Estimates from a network trained on simulations for known or invented materials (not calculations).

At the ML-r2SCAN meta-GGA level, a (01-15)-oriented surface of Zr<sub>2</sub>MoRu<sub>3</sub> [R-3m, No. 166] shows a specific surface energy of 2.46 J m-2.
According to ML-r2SCAN+U, with HSE06's ε∞, Na9ReNi6Ru2O18 [P21/c] has a static dielectric constant κ of 12.1.
At the ML-r2SCAN+rVV10 level, a (0001)-oriented surface of KBaScCl<sub>6</sub> [P-31c, No. 163] shows a specific surface energy of 0.21 J m-2.
At the ML-r2SCAN meta-GGA level, TiV<sub>3</sub>N<sub>4</sub> [Pm-3m, No. 221] shows an elastic shear modulus of 181 GPa.
At the ML-r2SCAN meta-GGA level, a Pt<sub>3</sub>Ta gate on a-SiO<sub>2</sub> (remark: a learned potential made the glass) shows a rigid work of separation of 0.63 J m-2.
At the ML-r2SCAN+rVV10 level, Li<sub>2</sub>MgAs<sub>2</sub> [P31m, No. 157] shows an estimated VBM–CBM gap of 0.00 eV.
At the ML-r2SCAN meta-GGA level, a (001)-oriented surface of Sr<sub>7</sub>Ga<sub>12</sub>NiCl<sub>3</sub> [P2/m, No. 10] shows a specific surface energy of 0.39 J m-2.
According to ML-r2SCAN+U, SrZn4Cu6O15 [Im-3m] has an estimated VBM–CBM gap of 0.00 eV.
At the ML-r2SCAN+rVV10 level, a-SiAlON (28.3 at.% Si, 14.6 at.% Al, 14.3 at.% O and 42.8 at.% N) (remark: a learned potential made the glass) shows an elastic modulus of 216 GPa.
At the ML-r2SCAN meta-GGA level, a crystalline Hf<sub>3</sub>YN<sub>4</sub> gate on a-HfO<sub>2</sub>, interfacial oxygen 4.5 nm⁻² (remark: a learned potential made the glass) shows a rigid work of separation of 5.09 J m-2.
According to ML-r2SCAN with HSE06 band edges, GdB<sub>2</sub> on top of Ga<sub>2</sub>AsP(001) (remark: this method failed a lab check; 4f levels left out) has a Φ<sub>Bn</sub> of 0.79 eV.
At the ML model of the study of adsorption in HSE06+D4 (starting from r2SCAN's structures) level, the (210) surface of Ni3W6AuN10 [F-43m] shows a ΔE<sub>ads</sub> of Cl (HSE06-D4) of -2.00 eV.
According to ML-r2SCAN meta-GGA, Sb3Al on amorphous HfO2 (remark: a learned potential made the glass; this method failed a lab check) has an effective work function (EWF) of 3.82 eV.
According to ML-r2SCAN+rVV10, a (106)-oriented surface of CdIn<sub>2</sub>Al<sub>2</sub>SiSb<sub>6</sub> [I-42d, No. 122] has a specific surface energy of 0.66 J m-2.
According to an ML model of a learned potential, amorphous Si33Te67 has a density of 4.24 g cm⁻³.
According to ML-r2SCAN+rVV10, Li(110)/LaB<sub>6</sub>(111) (remark: this method failed a lab check) has an ideal work of separation of 1.47 J m-2.
At the ML-r2SCAN meta-GGA level, NaMgSb [Cmce] shows an E<sub>form</sub> of -0.59 eV atom⁻¹.
At the ML-r2SCAN meta-GGA level, a-SiO<sub>2</sub>/(Ac,Al)O<sub>x</sub>/a-HfO<sub>2</sub> (Ac:Al = 75:25 in the interlayer) (remark: a learned potential made the glass; this method failed a lab check; the HfO2 is largely crystalline) shows a change in threshold voltage of -0.480 V.
At the ML-HSE06 + SOC level, the GaAsSb (43.75% Sb)–GaAsP (50% P) heterointerface on a (110) ZnSe substrate (remark: this method failed a lab check) shows a VBO (GaAs<sub>0.5625</sub>Sb<sub>0.4375</sub> relative to GaAs<sub>0.5</sub>P<sub>0.5</sub>) of 0.77 eV.
At the ML-r2SCAN and r2SCAN+rVV10 level, Ag2ZnGeTe4 [Pc] shows a static dielectric constant κ of 12.8.
At the ML-r2SCAN+U level, CrAs<sub>2</sub>O<sub>7</sub> [C2, No. 5] shows an estimated VBM–CBM gap of 0.86 eV.
According to ML-r2SCAN with HSE06 band edges, Ti<sub>4</sub>P<sub>3</sub> on top of Ge(001) (remark: this method failed a lab check) has a Φ<sub>Bn</sub> of 0.56 eV.
According to ML-r2SCAN+rVV10 with HSE06 band edges, tetragonal TiAlN<sub>2</sub>(001) [rock salt (100)]/cubic CuI(110) (remark: this method failed a lab check) has a Φ<sub>Bn</sub> of 0.95 eV.
At the ML-r2SCAN meta-GGA level, Sm<sub>2</sub>Au<sub>12</sub>As<sub>7</sub> [P-1, No. 2] shows an E<sub>form</sub> of -0.29 eV atom⁻¹.
According to ML-r2SCAN+rVV10, Pd<sub>2</sub>TiTe<sub>6</sub> [C2/m, No. 12] has an E<sub>form</sub> of -0.45 eV atom⁻¹.
At the ML-r2SCAN+rVV10 level, Rb<sub>9</sub>Mg<sub>4</sub>Cd<sub>2</sub>I<sub>21</sub> [Pbam, No. 55] shows a conduction-band effective mass of 0.48 m0.
According to ML-r2SCAN meta-GGA, amorphous SiO2/HfO2 with an oxide layer of 75% V and 25% Gd (remark: a learned potential made the glass; this method failed a lab check; the HfO2 is largely crystalline) has a change in threshold voltage of -0.240 V.
At the ML-r2SCAN with hybrid band edges level, a-Al<sub>0.6</sub>Hf<sub>0.4</sub>O<sub>1.46</sub>P<sub>0.16</sub> on a 4H-SiC substrate (remark: a learned potential made the glass; this method failed a lab check) shows a CBO (Al<sub>0.6</sub>Hf<sub>0.4</sub>O<sub>1.46</sub>P<sub>0.16</sub> relative to 4H-SiC) of 1.22 eV.
At the ML-r2SCAN+rVV10 level, In<sub>2</sub>PS [P4/mmm, No. 123] shows a plasma energy ħω_p of 6.15 eV.
According to ML-r2SCAN+rVV10, amorphous Si62Y27Ni11 oxide (remark: a learned potential made the glass) has a density of 3.39 g cm⁻³.
According to ML-r2SCAN meta-GGA, Zn on AlAs(001) has an interfacial energy per unit area (γ<sub>int</sub>) of 0.67 J m-2.
At the ML-r2SCAN meta-GGA level, MgLi₂SiTe₃Se [Pc] shows an ε<sub>elec</sub> from r2SCAN of 5.24.